ML-DFT-r2SCAN gives the (103) facet of U2PdC2 in No. 139 a specific surface energy of 1.51 J/m².
ML-r2SCAN+rVV10 with HSE06 band edges gives Fe(110) on HfO2(101) (tetragonal zirconia structure) an n-type SBH of 2.25 eV.
ML-r2SCAN+U gives TaNb3O6 in Pbcn a bulk modulus of 194 GPa.
ML-DFT-r2SCAN predicts that KRbU2N6O22 in R-3c has a total (electronic + ionic) dielectric constant of 5.37.
ML-r2SCAN+rVV10 gives the (201) facet of Na2SrBr4 in No. 65 an ionisation energy of 6.75 eV.
ML-DFT-r2SCAN predicts that BeHfTeO6 in No. 149 has a formation energy of -2.29 eV atom⁻¹.
ML-DFT-r2SCAN gives KNbO2 in No. 189 a shear modulus G of 88 GPa.
ML-r2SCAN+rVV10 with HSE06 band edges predicts that Ti5Al2C3 (0001) on MnO2 (110) (remark: this method failed a lab check) has an n-type SBH of 0.13 eV.
ML-r2SCAN+rVV10 with HSE06 band edges gives NaCl (100) grown on cubic CdSe (110) a ΔE_v (NaCl relative to CdSe) of -2.21 eV.
ML-r2SCAN+rVV10 with HSE06 band edges gives Lu2Si2O7 (010) grown on InGaAs2 (100) [zincblende (110)] a ΔE_v (Lu2Si2O7 relative to InGaAs2) of -2.99 eV.
ML-DFT-r2SCAN predicts that Gd3BiO7 in Cmcm (temperature: 300) has an isotope-pure κ_ph at room temperature, averaged over directions (BTE, r2SCAN) of 2.34 W/mK.
ML-r2SCAN+rVV10 with HSE06 band edges gives LaOBr (001) covered by Li (110) an n-type SBH of 0.51 eV.
ML-r2SCAN+rVV10 predicts that amorphous 46.6Al2O3–25.9Ta2O5–27.6TiO2 (mol%) (remark: a learned potential made the glass) has an E of 126 GPa.
ML-DFT-r2SCAN predicts that Sr8Mg2O17 in No. 2 has a m_h of 5.7 mₑ.
ML-DFT-r2SCAN predicts that Sb3Ge3O11 in No. 201 has a predicted band gap of 0.00 eV.
ML-DFT-r2SCAN predicts that Li6MnSe4 in No. 137 has an electron band mass of 0.87 mₑ.